melt-quenched amorphous scandium hafnium aluminum oxynitride (Hf/(Sc+Hf+Al) = 0.31, Al/(Sc+Hf+Al) = 0.25, N/(N+O) = 0.28) | ML-r2SCAN meta-GGA (remark: a learned potential made the glass) | ε$_s$ 19.3
amorphous Co50Zn38H12 at 2.383 g/cm³ | ML-r2SCAN meta-GGA (remark: a learned potential made the glass) | ε$_s$ 15.9
melt-quenched amorphous Al$_{0.65}$Ba$_{0.35}$O$_{1.325}$ | ML-r2SCAN meta-GGA (remark: a learned potential made the glass) | ε$_s$ 10.8
melt-quenched amorphous As$_{0.28}$P$_{0.15}$Te$_{0.57}$ | ML-r2SCAN meta-GGA (remark: a learned potential made the glass) | ε$_s$ 26.7
amorphous Hf42Al36Si22 oxide | ML-r2SCAN meta-GGA (remark: a learned potential made the glass) | ε$_s$ 11.2
melt-quenched amorphous Al$_{0.6}$Ta$_{0.32}$La$_{0.08}$O$_{1.82}$ | ML-r2SCAN meta-GGA (remark: a learned potential made the glass) | ε$_s$ 12.9
melt-quenched amorphous Ta$_{0.6}$Te$_{0.4}$O$_{2.3}$ | ML-r2SCAN meta-GGA (remark: a learned potential made the glass) | ε$_s$ 20.6
melt-quenched amorphous B$_{0.56}$La$_{0.25}$Ta$_{0.19}$O$_{1.69}$ | ML-r2SCAN meta-GGA (remark: a learned potential made the glass) | ε$_s$ 11.8
melt-quenched amorphous Ga$_{0.44}$Zn$_{0.3}$Sn$_{0.26}$O$_{1.48}$ | ML-r2SCAN meta-GGA (remark: a learned potential made the glass) | ε$_s$ 13.1
melt-quenched amorphous In$_{0.54}$Ge$_{0.35}$Sn$_{0.11}$O$_{1.73}$ | ML-r2SCAN meta-GGA (remark: a learned potential made the glass) | ε$_s$ 13.3
melt-quenched amorphous Al$_{0.54}$Hf$_{0.28}$Y$_{0.11}$Sc$_{0.07}$O$_{1.64}$ | ML-r2SCAN meta-GGA (remark: a learned potential made the glass) | ε$_s$ 13.5
melt-quenched amorphous Al$_{0.38}$Sr$_{0.31}$Zn$_{0.16}$Si$_{0.15}$O$_{1.34}$ | ML-r2SCAN meta-GGA (remark: a learned potential made the glass) | ε$_s$ 9.6
amorphous Si93Ca7 oxynitride with 27% N | ML-r2SCAN meta-GGA (remark: a learned potential made the glass) | ε$_s$ 5.69
a-Hf$_{0.58}$Ti$_{0.42}$ | ML-r2SCAN meta-GGA (remark: a learned potential made the glass) | ε$_s$ 17.5
amorphous Ti61Te21C18 oxide | ML-r2SCAN meta-GGA (remark: a learned potential made the glass) | ε$_s$ 21.7
amorphous Si75B21Ge4 oxide | ML-r2SCAN meta-GGA (remark: a learned potential made the glass) | ε$_s$ 3.70
melt-quenched amorphous Hf$_{0.78}$Y$_{0.17}$La$_{0.05}$O$_{1.89}$ | ML-r2SCAN meta-GGA (remark: a learned potential made the glass) | ε$_s$ 19.5
amorphous Si60Te37Y3 oxide | ML-r2SCAN meta-GGA (remark: a learned potential made the glass) | ε$_s$ 8.3
melt-quenched amorphous Mg$_{0.26}$C$_{0.18}$N$_{0.13}$H$_{0.43}$ (density 2.368 g/cm³) | ML-r2SCAN meta-GGA (remark: a learned potential made the glass) | ε$_s$ 9.2
melt-quenched amorphous Ge$_{0.29}$As$_{0.15}$Te$_{0.29}$Se$_{0.27}$ | ML-r2SCAN meta-GGA (remark: a learned potential made the glass) | ε$_s$ 16.2
amorphous Ti60Ca25Mg15 oxide | ML-r2SCAN meta-GGA (remark: a learned potential made the glass) | ε$_s$ 21.0
melt-quenched amorphous Si$_{0.19}$Sb$_{0.63}$S$_{0.18}$ | ML-r2SCAN meta-GGA (remark: a learned potential made the glass) | ε$_s$ 26.1
melt-quenched amorphous Sn$_{0.58}$In$_{0.31}$Ga$_{0.11}$O$_{1.79}$ | ML-r2SCAN meta-GGA (remark: a learned potential made the glass) | ε$_s$ 14.9
melt-quenched amorphous Nb$_{0.17}$Ge$_{0.19}$As$_{0.42}$Se$_{0.22}$ | ML-r2SCAN meta-GGA (remark: a learned potential made the glass) | ε$_s$ 18.0